Output of a DFT surrogate for possibly hypothetical materials (not simulated directly)

Calculations on orthorhombic PbMo3V4BaO21 (Fmmm) with ML-r2SCAN+rVV10 yield an effective hole mass of 3.6 mₑ.
Calculations on cubic AlAuAgCu (F-43m) with ML-DFT (r2SCAN) yield an estimated bandgap of 0.00 eV.
Calculations on 49.2SiO2·43.9MgO·7Al2O3 glass with ML-r2SCAN+rVV10 (remark: a learned potential made the glass) yield a per-atom formation energy of -3.02 eV per atom.
With ML-DFT (r2SCAN), we obtain for cubic AuAgMgCa (F-43m) an estimated bandgap of 0.00 eV.
Calculations on a S(P) center in tetragonal LiP2 (P43212) with ML-hybrid DFT (HSE06) (remark: further charges may be stable) yield an ε(+1/0) − E_v of 1.33 eV.
With ML-r2SCAN+rVV10 with HSE06 band edges, we obtain for tetragonal SrHCl (001) covered by cubic ZnSe (110) an E_v(ZnSe) - E_v(SrHCl) of 0.81 eV.
Calculations on amorphous Zr1O1.22N0.52 on monolayer WS2 with ML-r2SCAN with hybrid band edges (remark: a learned potential made the glass; this method failed a lab check) yield an electron barrier height of 1.11 eV.
With ML-DFT (r2SCAN), we obtain for cubic IrNaK2H6 (Fm-3m) a formation enthalpy of -0.47 eV per atom.
With ML-r2SCAN+rVV10 with HSE06 band edges, we obtain for cubic LaP (100) covered by rock-salt ThSe (100) (remark: this method failed a lab check) an n-SBH of -0.54 eV.
Calculations on the tetragonal Zn5Pt4Rh (001) surface (P4/mmm) with an ML model of the study of adsorption in HSE06 (starting from r2SCAN's structures) yield a HSE06 adsorption energy of CO of -1.25 eV.
With ML-r2SCAN+rVV10, we obtain for trigonal Ti3O (10-10)/trigonal SiO2 (10-10) (remark: this method failed a lab check) a work of separation (WoS) of 3.81 J m-2.
With an ML model of a dielectric-dependent hybrid+SOC, we obtain for the K0.5Na0.5TaO3/LaAl0.5Ga0.5O3 heterojunction, strained to BaSn0.5Ge0.5O3 (001) (remark: this method failed a lab check) an E_c(LaAl0.5Ga0.5O3) - E_c(K0.5Na0.5TaO3) of 1.74 eV.